At the ML-r²SCAN+U level, SrCa3Nd8Cu4O20 [P4/n] shows a rigidity modulus of 64 GPa.
According to ML-r²SCAN+rVV10, P-3m1 ZrS2(0001) on P-3m1 MgBe2N2(10-11) (remark: this method failed a lab check) has an interface separation energy of 0.45 J m-2.
According to ML-r²SCAN, Be2ZnSbAs [F-43m] has an effective mass of holes of 0.236 m_e.
At the ML model of a dielectric-dependent hybrid with spin–orbit coupling level, the junction between Ca0.5Sr0.5SnO3 and La0.5Y0.5Ga0.5Sc0.5O3 (substrate: KTa0.5Nb0.5O3(001)) (remark: this method failed a lab check) shows a CBM of La0.5Y0.5Ga0.5Sc0.5O3 relative to Sr0.5Ca0.5SnO3 of 2.64 eV.
According to ML-HSE, the (11-1) surface of WSb2O6 [C2/m] (from the bulk band edges) has an ionisation energy of 6.89 eV.
According to ML-r²SCAN+rVV10, amorphous Ge0.56Si0.44O2 (remark: a learned potential made the glass) has a Young modulus of 53 GPa.
At the ML-HSE level, the (001) surface of Ti2SnPdSe2O12 [P1] (from the bulk band edges) shows an ionisation energy of 7.48 eV.
According to ML-r²SCAN, the neutral N vacancy (VN) in Hf3Zr2Nb3N8 [Cmme] (at the N-rich extreme) has a formation energy E_f of 1.14 eV.
According to ML-r²SCAN, YNi2Pd3 [P6/mmm] has a predicted band gap of 0.00 eV.
According to ML-r²SCAN+rVV10, trizinc diantimonide [P-3m1] (remark: without LO-TO splitting) has an ω_max(Γ) of 194 cm⁻¹.
According to ML-r²SCAN, amorphous Si37Zn33Mg17Fe13 oxide (remark: a learned potential made the glass) has a total dielectric constant (electronic + ionic) of 8.5.
At the ML-r²SCAN+rVV10 level, AlTeSe4 [P2/m] shows a bulk modulus of 34.6 GPa.
At the ML-GGA-PBEsol level, the YRuIrPd2 (10-10) surface [P-6m2] shows a surface energy per unit area of 1.90 J m-2.
At the ML-r²SCAN level, the CaAg6O4 (111) surface [Pnna] shows a surface energy per unit area of 0.77 J m-2.
According to an ML model of a dielectric-dependent hybrid with spin–orbit coupling, the junction between β-Sc2O3 and β-Al0.75In0.5Ga0.75O3 (substrate: β-In0.25Ga1.75O3(010)) (remark: this method failed a lab check) has a CBM of β-Al0.75In0.5Ga0.75O3 relative to β-Sc2O3 of -1.39 eV.
According to ML-HSE, BaPt6CdIn6O14 [R-3] has a predicted band gap of 0.56 eV.
At the ML-r²SCAN+D4 level, YSc3Ni4 [P2_1/m] shows a rigidity modulus of 28.4 GPa.
At the ML-r²SCAN level, Na4CdP2 [R-3m] shows a predicted band gap of 1.16 eV.
At the ML-r²SCAN level, YNiCuSn [P4_2/mmc] shows an E_f of -0.41 eV per atom.
According to ML-r²SCAN, Ba solute in Cu at 450 K has a grain-boundary segregation free energy ΔG_seg of -2.33 eV.
According to ML-r²SCAN, Fe3N [C2221] has an intraband plasma frequency of 2.14 eV.
At the ML-r²SCAN level, the Sc6Ta2C7 (100) surface [P4_332] shows a work function of 3.90 eV.
At the ML-r²SCAN+rVV10 level, the LaCsS3 (10-2) surface [P2_1/c] shows an ionisation energy of 3.99 eV.
At the ML model of a learned potential level, amorphous Sr0.49Si0.29Ta0.22OxNy (N/(N+O) = 0.37) shows a volumetric mass density of 4.90 g/cm^3.
At the ML-r²SCAN+rVV10 with HSE06 band edges level, Cs2HgO2 (101) grown on CaMg2As2 (0001) shows a VBM of Cs2HgO2 relative to CaMg2As2 of -2.69 eV.
According to ML-r²SCAN, the (103) surface of Sc2PdAu [P4/mmm] has a surface energy per unit area of 1.31 J m-2.
At the ML-HSE06 with spin–orbit coupling level, the junction between In0.3125Ga0.6875As0.6875P0.3125 and AlP0.5As0.5 (substrate: GaAs(001)) (remark: this method failed a lab check) shows a VBM of In0.3125Ga0.6875As0.6875P0.3125 relative to AlAs0.5P0.5 of 0.69 eV.
According to an ML model of a dielectric-dependent hybrid with spin–orbit coupling, the junction between Pb0.5Ca0.5SnO3 and KSb0.5Ta0.5O3 (substrate: SrTiO3(001)) (remark: this method failed a lab check) has a VBM of Ca0.5Pb0.5SnO3 relative to KTa0.5Sb0.5O3 of 1.36 eV.
At the ML-r²SCAN+rVV10 level, amorphous Si87Y13 oxynitride with 71% N (remark: a learned potential made the glass) shows a formation energy of -1.68 eV per atom.
At the ML-r²SCAN level, ZrZn2Cr12Ni3Pt [Cmcm] shows a predicted band gap of 0.00 eV.
According to ML-r²SCAN with hybrid band edges, a-Ba0.6Sm0.4O1.2 on top of GaN (remark: a learned potential made the glass; this method failed a lab check; 4f levels left out) has a CBM of Ba0.6Sm0.4O1.2 relative to GaN of 1.05 eV.
At the ML-r²SCAN level, the Y2InSn2AsS2 (10-11) surface [P-31m] shows a surface energy per unit area of 0.50 J m-2.